# Approximate values from a learned model for possibly hypothetical materials

Mn3Ga5GeMo3 (Pm, #6) / ML-DFT-r2SCAN / interband ε2 (2 eV): 22
YScAlPd2 (R3c, #161) / ML-DFT-r2SCAN / interband ε2 (2 eV): 13
BaEuGa2Al2 (P4mm) / ML-DFT-r2SCAN / interband ε2 (2 eV): 25
NiPt5Pr6 (P2/m, #10) / ML-DFT-r2SCAN / interband ε2 (2 eV): 17